Estimated by a model fitted to DFT

crystal, functional, remark, interfacial work of separation [J m-2]
tetragonal Zr₂Si(001) on a rhombohedral PtTe(0001) substrate, estimated r2SCAN+rVV10, -, 2.46
hexagonal MoC(112̄0) on a TaN(112̄0) [P6̄m2] substrate, estimated r2SCAN+rVV10, -, 7.04
MoSi2-type TaNi₂(110) on a hexagonal Hf₃Al₃C₅(0001) substrate, estimated r2SCAN+rVV10, -, 3.73
rhombohedral Ni₃C(101̄4) on a bcc V(100) substrate, estimated r2SCAN+rVV10, -, 5.95
cubic ScSe(100) on a tetragonal SrWO₄(001) substrate, estimated r2SCAN+rVV10, this method failed a lab check: work of separation, 1.11
Rh(001) in contact with pseudobrookite-type Ta₃N₅(011), estimated r2SCAN+rVV10, this method failed its lab check, 2.57
Pm-3m Ti3AlC(100) on P63mc BeO(10-10), estimated r2SCAN+rVV10, this method failed a lab check: work of separation, 1.76
monoclinic TaAs₂(201̄) on an antifluorite Ir₂P(110) substrate, estimated r2SCAN+rVV10, -, 2.51